formula  symmetry  case  theory  tunnelling percent of conductivity
Be$_3$CdCu$_2$O$_{10}$PbTe  #163  temp. 300 K  ML-r²SCAN+U  17.4
S$_2$Sc  #2  temp. 300 K  ML-r²SCAN+rVV10  4.5
CHoO$_8$W$_2$  #13  temp. 300 K  ML-r2SCAN meta-GGA  15.1
La3Hg2N7O24  P21  at 300 K  ML-r²SCAN+rVV10  46.6
Mg3Si3Ge3WN12  Cmc21  at 300 K  ML-r2SCAN meta-GGA  1.7
NbO$_6$Rb$_2$Sb  #62  temp. 300 K  ML-r2SCAN meta-GGA  17.4
Ni-diopside (CaNiO$_6$Si$_2$)  -  temp. 300 K  ML-r²SCAN+U  6.1
BiCCa$_3$F$_2$N  #62  temp. 300 K  ML-r2SCAN meta-GGA  10.2
Ca3SbN  P63/mmc  at 300 K  ML-r²SCAN+rVV10  3.6
AgPS$_3$  #12  temp. 300 K  ML-r²SCAN+rVV10  21.0
Ag$_2$BaS$_4$Ti  #23  temp. 300 K  ML-r2SCAN meta-GGA  24.1
Ge$_2$MnS$_{14}$Y$_6$  #143  temp. 300 K  ML-r2SCAN meta-GGA  16.5
Ga$_6$Se$_{11}$TeTl$_2$  #126  temp. 300 K  ML-r²SCAN+rVV10  29.5
AgIn$_3$P$_2$S$_2$  #115  temp. 300 K  ML-r²SCAN+rVV10  5.9
AsMn$_3$Ni$_5$O$_{22}$Si$_2$  #10  temp. 300 K  ML-r²SCAN+U  3.3
Mn$_2$Na$_2$OSe$_2$  #8  temp. 300 K  ML-r²SCAN+rVV10  8.2
AlNbO$_4$  #63  temp. 300 K  ML-r2SCAN meta-GGA  2.6
MgAu2F8  P-1  at 300 K  ML-r²SCAN+U  11.2
BiO$_6$V$_2$Zn  #148  temp. 300 K  ML-r²SCAN+U  17.4
Be2Mg2As2O  I4/mmm  at 300 K  ML-r²SCAN+rVV10  3.6
AsBiNa$_2$Te$_4$  #10  temp. 300 K  ML-r²SCAN+rVV10  17.6
GaO$_6$TaTi  #102  temp. 300 K  ML-r²SCAN+U  12.3
CaGaH5  Pnma  at 300 K  ML-r2SCAN meta-GGA  22.0
FO$_4$Tb$_3$  #166  temp. 300 K  ML-r2SCAN meta-GGA  14.3
O$_4$PtSrZn  #2  temp. 300 K  ML-r2SCAN meta-GGA  2.9
As$_2$Os  #14  temp. 300 K  ML-r2SCAN meta-GGA  0.3
Ti5Sn5O14  P1  at 300 K  ML-r²SCAN+U  18.2
Hf$_2$MgMnO$_6$  #14  temp. 300 K  ML-r²SCAN+U  12.6
Hg$_6$Mg$_9$S$_{20}$Zn$_5$  #2  temp. 300 K  ML-r2SCAN meta-GGA  18.3
AsGaOSr$_2$  #11  temp. 300 K  ML-r²SCAN+rVV10  4.2
MgZn2At6  P42/mnm  at 300 K  ML-r2SCAN meta-GGA  17.3
BBi$_3$Ca$_4$O$_{14}$Si$_2$  #2  temp. 300 K  ML-r2SCAN meta-GGA  32.5